Estimated by a model fitted to DFT

SiGe, ordered as zinc blende (the real alloy is random), Ga_Si-Be_i complex | ML-estimated HSE06 | binding energy (positive if they attract) (Ga_Si(-1) + Be_i(+2) → Ga_Si–Be_i(+1)) 0.89 eV
rutile GeO2, nearest-neighbor pair of Sb on the Ge site and Na on the Ge site | estimated HSE06 | energy gain upon Na_Ge(0) + Sb_Ge(+1) → Na_Ge–Sb_Ge(+1) 0.39 eV
rock-salt MgO, Nb_Mg substitutional defect as a nearest neighbour of substitutional La on the Mg site | ML-estimated HSE06 | binding energy of the pair in charge state 0 0.62 eV
InGaZnO4 (P2/m), nearest-neighbor pair of a Nb atom occupying a Zn site and a Mg_Ga substitution, an ordered alloy | ML-predicted HSE06 | energy lowering upon pairing, Mg_Ga(-1) + Nb_Zn(+2) → Mg_Ga–Nb_Zn(+1) 0.77 eV
rutile TiO2, substitutional Ta on the Ti sublattice diffusing with a Ti vacancy with charge -3 | ML-estimated HSE06 | energy barrier for diffusion (excluding formation) 2.45 eV
rhombohedral LaAlO3 (R-3c), Ag_Al-Ge_Al pair | ML-predicted HSE06 | binding energy for Ag_Al(+1) + Ge_Al(+1) → Ag_Al–Ge_Al(+2) 0 eV
monoclinic HfO2, first-neighbour pair formed by In at a site normally held by Hf and a single Be interstitial | ML-predicted HSE06 | complex binding energy for total charge -1 0.26 eV
zinc-blende ZnSe, Pd_int^0 | ML-predicted r2SCAN | migration enthalpy 0.4 eV
bixbyite In2O3, Ga on In's site next to interstitial N | ML-predicted HSE06 | defect-pair binding energy for Ga_In(0) + N_i(+3) → Ga_In–N_i(+3) 0.84 eV
rutile SnO2 (P42/mnm), Ge_Sn-Nb_Sn complex | ML-estimated HSE06 | pair binding energy for a Fermi level at mid-gap 0.08 eV
zinc-blende GaAs, nearest-neighbor pair of interstitial hydrogen and yttrium replacing a gallium atom | ML-HSE06 | fixed-charge binding energy (q = +1) 0.3 eV
β-Ga2O3, complex of aluminum substituting for gallium and a manganese interstitial | surrogate HSE06 (remark: shallow levels aren't counted) | +3/+2 level relative to the VBM 1.37 eV
4H-SiC (P63mc), B at a site normally held by Si and the Al_C substitutional defect side by side | ML-HSE06 (remark: shallow levels aren't counted) | transition level above valence band (0/-1) 1.54 eV
Cu2O (Pn-3m), P_O-N_i complex | surrogate HSE06 | binding energy (positive if they attract) (P_O(0) + N_i(0) → P_O–N_i(0)) 1.37 eV
alpha-Ge, Zn-on-Ge substitution immediately neighbouring one Mn atom in place of a host Ge atom | ML-HSE06 (remark: shallow levels aren't counted) | ε(0/-1) above the valence band maximum 0.03 eV
2H-MoS2 (P63/mmc), Sc occupying one Mo site as a nearest neighbour of one Ga atom in place of a host Mo atom | ML-HSE06 | binding energy (positive if they attract) (Ga_Mo(-1) + Sc_Mo(-1) → Ga_Mo–Sc_Mo(-2)) 0.04 eV
diamond, nearest-neighbor pair of titanium on the carbon site and cobalt in place of one carbon atom | ML-predicted HSE06 (remark: shallow levels aren't counted) | transition level above valence band (-1/-2) 5.12 eV
zinc-blende CdTe, P interstitial with charge +1 | ML-predicted r2SCAN | kinetic barrier to long-range diffusion 0.58 eV
alpha-quartz SiO2, C_Si-Re_Si complex | ML-predicted HSE06 | binding energy with the Fermi level at the valence band's top -0.29 eV
wurtzite GaN, Mo_Ga-Cu_i pair | estimated HSE06 | binding energy (positive if they attract) (Mo_Ga(+1) + Cu_i(+1) → Mo_Ga–Cu_i(+2)) 0.1 eV
zinc-blende GaP, 1NN complex of Al at a site normally held by Ga with one Al atom in place of a host Ga atom | estimated HSE06 | binding energy of the complex formed via Al_Ga(0) + Al_Ga(0) → Al_Ga–Al_Ga(0) -0.01 eV
ZnO, +3 state of mobile interstitial Sc, wurtzite | ML-predicted HSE06 | energy barrier for diffusion (excluding formation) 1.15 eV
wurtzite BeO, first-neighbour pair formed by one Li atom in place of a host Be atom and In on the Be sublattice | ML-estimated HSE06 | binding energy when E_F lies at mid-gap 0.67 eV
α-Al2O3 (R-3c), nearest-neighbor pair of lithium replacing an aluminum atom and beryllium at an aluminum site | ML-predicted HSE06 (remark: shallow levels aren't counted) | ε(-2/-3) measured down from the conduction band edge 5.55 eV